Estimates, from a fitted model

Columns: ML-estimated isotropic shear modulus [GPa]; ML-estimated Debye temperature [K]
Pbam Ti13Si4 | 73 457
Ba$_{0.92}$Ni$_{4}$Sb$_{9.98}$Sn$_{2.02}$ | 42 253
Ti-Pb compound TiPb$_{2}$ (Fddd) | 30 179
Pb-Ni compound PbNi$_{2}$ | 36 214
K3Co2Cu2Ru2F19 | 21 299
La(TiSi)2 | 63 413
CeRh5 | 77 320
nickel germanide (Ni$_{2}$Ge$_{3}$) | 56 354
F2 O5 Te2 | 35 327
scandium boride (Sc$_{4}$B) | 39 400
Dy-Al-Pt compound DyAl$_{3}$Pt | 59 350
MoC (molybdenum monocarbide) | 240 756
Rb$_{2}$Se$_{0.7}$S$_{0.3}$ | 7.2 148
manganese gadolinium rhodium boride (Mn$_{2.261}$Gd$_{0.399}$Rh$_{5}$B$_{2}$) | 90 359
Au1 Cr2 N1 | 90 369
Cd0.9Zn0.1Se | 17 189
BaSrNiAg2Se2O2 | 30 208
Cr2 S8 Sb1 Ta1 | 31 282
yttrium indium chloride (YInCl$_{6}$) | 7.4 170
Si3SnS4 | 20 284
potassium scandium fluoride (K$_{3}$ScF$_{6}$) | 18 342
Ba1 Ge1 S3 V1 | 24 258
I41/amd KNdO2 | 45 368
MnAlBi2 | 19 160
V-Fe compound V$_{6}$Fe$_{7}$ | 80 464
Ti$_{5.061}$Si$_{0.0991}$Ge$_{2.3779}$Al$_{0.462}$ | 79 461
cadmium iron arsenide (CdFe$_{6}$As$_{6}$) | 55 332
P6/mmm Nb$_{0.885}$B$_{1.92}$Si$_{0.08}$ | 210 853
Ga0.08Cu2Ge0.92Se3 | 22 240
tantalum sulfide (Ta$_{2}$S$_{5}$) | 29 236
zirconium tin silicide (Zr$_{2}$SnSi) | 68 374
Mg2SiH2O5 | 44 600